These calculated values have been blurred a little, so none is exact

When S on O's site next to interstitial Cu in monoclinic HfO2 (P21/c) is calculated with approximate DFT-HSE06 (remark: the host may rearrange around S_O–Cu_i(+8); S_O–Cu_i(+8) may not be converged; the host may rearrange around S_O(+6); S_O(+6) may not be converged; a level of S_O–Cu_i may be missing), the association energy ((S_O-Cuᵢ) (q = +8) formed from S_O (q = +6) + Cuᵢ (q = +2), positive means attraction) is -2.03 eV.